Surrogate-model predictions

Co(110) [Fm3̄m] on a SiO₂(100) [P4₁2₁2] substrate by ML-estimated r2SCAN+rVV10 (remark: this method failed a lab check: work of separation) => work of separation 2.52 J/m²
AgInO₂(011̄2) [R3̄m] on a BaH₂(001) [Pnma] substrate by ML-estimated r2SCAN+rVV10 => work of separation 1.21 J/m²
Ta₂Te₃(201̄) [C2/m] on a BeS(100) [F4̄3m] substrate by ML-estimated r2SCAN+rVV10 (remark: this method failed a lab check: work of separation) => work of separation 0.33 J/m²
Ni₂Si(101) [Pnma] on a PdGe(111) [Pnma] substrate by ML-estimated r2SCAN+rVV10 => work of separation 2.77 J/m²
Fm-3m InTe(111) on P63/mmc V2GaC(0001) by ML-estimated r2SCAN+rVV10 => work of separation 2.61 J/m²
P2/c ScNbO4(010) on Pmc21 AlInN2(110) [wurtzite (10-10)] by ML-estimated r2SCAN+rVV10 => work of separation 1.18 J/m²
Ru(101̄0) [P6₃/mmc] on a WS₂(0001) [P6₃/mmc] substrate by ML-estimated r2SCAN+rVV10 (remark: this method failed a lab check: work of separation) => work of separation 1.57 J/m²
LaNi₂(111) [Fd3̄m] on a Bi₄Te₃(101̄4) [R3̄m] substrate by ML-estimated r2SCAN+rVV10 (remark: this method failed a lab check: work of separation) => work of separation 2.09 J/m²
LaRu₂(110) [Fd3̄m] on a CoSi₂(110) [Fm3̄m] substrate by ML-estimated r2SCAN+rVV10 => work of separation 4.11 J/m²
PaAs₂(001) [P4/nmm] on an Al₅C₃N(0001) [P6₃/mmc] substrate by ML-estimated r2SCAN+rVV10 (remark: this method failed a lab check: work of separation) => work of separation 0.57 J/m²
ScAl₃(111) [Pm3̄m] on a FeNi₃(111) [Pm3̄m] substrate by ML-estimated r2SCAN+rVV10 => work of separation 3.8 J/m²
Fm-3m Au(100) on Pm-3m Fe4N(111) by ML-estimated r2SCAN+rVV10 => work of separation 3.46 J/m²
ScGe(111) [Cmcm] on a Nd₂O₃(0001) [P3̄m1] substrate by ML-estimated r2SCAN+rVV10 (remark: this method failed a lab check: work of separation) => work of separation 1.34 J/m²
I4/mmm NbPd3(112) on F-43m InAs(110) by ML-estimated r2SCAN+rVV10 (remark: this method failed a lab check: work of separation) => work of separation 1.98 J/m²
ScB₂(112̄0) [P6/mmm] on a VRh₃(100) [Pm3̄m] substrate by ML-estimated r2SCAN+rVV10 => work of separation 4.56 J/m²
SrSe(100) [Fm3̄m] on a RuIn₃(001) [P4₂/mnm] substrate by ML-estimated r2SCAN+rVV10 => work of separation 0.57 J/m²